ML estimates (not calculations)

We ran ML-r2SCAN+rVV10 on I4/mmm ZrAl3(001) on Fm-3m LiF(100) (remark: this method failed a lab check) and found that its ideal work of separation is 0.3 J m-2. We ran ML-r2SCAN+rVV10 on LaPd<sub>3</sub>(100) (Pm-3m)/copper germanium selenide (010) (Cc) (remark: this method failed a lab check) and found that its ideal work of separation is 2.1 J m-2. We ran ML-r2SCAN+rVV10 on antimony trisulfide (100) (Pnma)/tricalcium tungstate (010) (P2<sub>1</sub>/c) (remark: this method failed a lab check) and found that its ideal work of separation is 0.7 J m-2. When ScPd<sub>3</sub>(100) (Pm-3m)/Cu<sub>2</sub>ZnGeTe<sub>4</sub>(001) (I-4) is calculated with ML-r2SCAN+rVV10 (remark: this method failed a lab check), the ideal work of separation is 2.3 J m-2. We ran ML-r2SCAN+rVV10 on NaInS<sub>2</sub>(10-14) (R-3m)/Ca<sub>4</sub>As<sub>2</sub>O(101) (I4/mmm), lattice match 3 (remark: this method failed a lab check) and found that its ideal work of separation is 0.9 J m-2. When sodium(110) (Im-3m)/barium hexafluorostannate (11-20) (R-3) is calculated with ML-r2SCAN+rVV10 (remark: this method failed a lab check), the ideal work of separation is 1.2 J m-2. When Ga<sub>2</sub>AsP(100) (P-4m2) [zincblende (110)]/cobalt sulfarsenide (010) (Pca2<sub>1</sub>) is calculated with ML-r2SCAN+rVV10 (remark: this method failed a lab check), the ideal work of separation is 1.1 J m-2. We ran ML-r2SCAN+rVV10 on indium(101) (I4/mmm)/Ag<sub>2</sub>SiS<sub>3</sub>(001) (P2<sub>1</sub>/c) (remark: this method failed a lab check) and found that its ideal work of separation is 0.6 J m-2. We ran ML-r2SCAN+rVV10 on R-3m Bi2Te3(0001) on I4/mmm TiH2(101), fit 2 (remark: this method failed a lab check) and found that its ideal work of separation is 0.6 J m-2. When platinum(111) (Fm-3m)/yttrium scandate (001) (Pnma) is calculated with ML-r2SCAN+rVV10 (remark: this method failed a lab check), the ideal work of separation is 1.9 J m-2. When magnesium oxide (100) (Fm-3m)/copper tantalum telluride (110) (P-43m) is calculated with ML-r2SCAN+rVV10 (remark: this method failed a lab check), the ideal work of separation is 0.5 J m-2. We ran ML-r2SCAN+rVV10 on copper niobium sulfide (100) (P-43m)/RbPrSe<sub>2</sub>(10-14) (R-3m), lattice match 2 (remark: this method failed a lab check) and found that its ideal work of separation is 0.8 J m-2. We ran ML-r2SCAN+rVV10 on cesium chloride (110) (Pm-3m)/hafnium disulfide (0001) (P-3m1) (remark: this method failed a lab check) and found that its ideal work of separation is 0.2 J m-2. When P-3m1 La2O2Se(0001) on R-3m BaGeF6(11-20) is calculated with ML-r2SCAN+rVV10 (remark: this method failed a lab check), the ideal work of separation is 0.5 J m-2. When C2/c BeP2(110) on Fd-3m Si(111) is calculated with ML-r2SCAN+rVV10 (remark: this method failed a lab check), the ideal work of separation is 1.9 J m-2. We ran ML-r2SCAN+rVV10 on lead(100) (Fm-3m)/BaPd(010) (Cmcm), lattice match 2 (remark: this method failed a lab check) and found that its ideal work of separation is 1.0 J m-2. We ran ML-r2SCAN+rVV10 on titanium monoselenide (10-10) (P6<sub>3</sub>/mmc)/zirconium triselenide (001) (P2<sub>1</sub>/m) (remark: this method failed a lab check) and found that its ideal work of separation is 0.5 J m-2. When BaMg<sub>2</sub>Sb<sub>2</sub>(0001) (P-3m1)/silicon(111) (Fd-3m) is calculated with ML-r2SCAN+rVV10 (remark: this method failed a lab check), the ideal work of separation is 1.5 J m-2. When samarium(0001) (P6<sub>3</sub>/mmc)/cobalt sulfarsenide (100) (Pca2<sub>1</sub>), lattice match 2 is calculated with ML-r2SCAN+rVV10 (remark: this method failed a lab check), the ideal work of separation is 3.1 J m-2. When cobalt disilicide (110) (Fm-3m)/lead metaantimonate (10-12) (P-31m) is calculated with ML-r2SCAN+rVV10 (remark: this method failed a lab check), the ideal work of separation is 1.9 J m-2. We ran ML-r2SCAN+rVV10 on R-3m Ti8C5(0001) on Fm-3m HoAs(100) (remark: this method failed a lab check) and found that its ideal work of separation is 2.6 J m-2. We ran ML-r2SCAN+rVV10 on Fm-3m Ir(100) on I4/mcm Hf2Si(211) (remark: this method failed a lab check) and found that its ideal work of separation is 6.1 J m-2. We ran ML-r2SCAN+rVV10 on Fd-3m TiW(111) [bcc (111)] on F-43m AlP(110) (remark: this method failed a lab check) and found that its ideal work of separation is 3.1 J m-2. We ran ML-r2SCAN+rVV10 on NbAu<sub>2</sub>(10-10) (P6/mmm)/InPS<sub>4</sub>(100) (I-4) (remark: this method failed a lab check) and found that its ideal work of separation is 2.6 J m-2.